Machine-learning estimates for real and hypothetical materials.

compound  symmetry  case  method  remark  result
LaAl0.25Sc0.75O3/SrZr0.75Sn0.25O3 on SrZr0.75Sn0.25O3(001)  -  -  an ML model of a dielectric-dependent hybrid + spin-orbit coupling  this method failed a lab check  valence band offset (LaAl0.25Sc0.75O3 relative to SrZr0.75Sn0.25O3) 0.6 eV
Sc8AlSnS4  R-3m  -  ML-DFT (r2SCAN)  -  modulus of rigidity (G) 44 GPa
CuHoO2(10-10)  P6_3/mmc, No. 194  from the bulk band edges  ML-hybrid DFT (HSE06)  4f levels left out  VBM depth below vacuum 5.8 eV
AgMg (110)–Ga2O3 (11−20) (corundum type) interface  -  -  ML-r2SCAN+rVV10 with HSE06 band edges  -  n-type Schottky barrier 0.3 eV
amorphous Ti31Ta27Al22Nb20 oxide  -  -  ML-r2SCAN+rVV10  a learned potential made the glass  mass density ρ_m 5.1 g/cm3
CaFe2O4-type strontium indium oxide  -  C_O center  ML-hybrid DFT (HSE06)  further charges may be stable  (+/0) charge transition level above the VBM 2.6 eV
La2AgBa4  I4/mmm, No. 139  -  ML-DFT (r2SCAN)  -  E_form 0.0 eV/atom
NiMo5Si2(001)  P-4m2, No. 115  -  an ML model of the study of adsorption in HSE06+D4 (starting from r2SCAN's structures)  -  ΔE_H* (HSE06+D4) -1.0 eV
Cu3SiAs3Se4S4  R-3m, No. 166  -  ML-hybrid DFT (HSE06)  -  clamped-ion dielectric permittivity ε(∞) 9
Hf7CoAcBa4Ra3O24  P3, No. 143  -  ML-DFT (r2SCAN)  -  bulk modulus K 158 GPa
Mg3Se2S  Cc  (110) surface  ML-r2SCAN+rVV10  -  VBM depth below vacuum 6.6 eV
a-Ge16S59Si25  -  -  ML-hybrid DFT (HSE06)  a learned potential made the glass  estimated band gap excluding tail states 3.0 eV
AlIn2Mo3Ir4W2  R-3m  (0001) surface  ML-DFT (r2SCAN)  -  workfunction 4.6 eV
calcium metaborate dihydrate(111)  C2/c, No. 15  -  ML-DFT (r2SCAN)  -  surface formation energy 0.5 J/m^2
SnZnGe2Se6  P-6, No. 174  Cl_Se center  ML-hybrid DFT (HSE06)  further charges may be stable  (+/0) charge transition level above the VBM 1.1 eV
H15C9S5NO2  P-1, No. 2  -  ML-r2SCAN+rVV10  -  estimated band gap 2.4 eV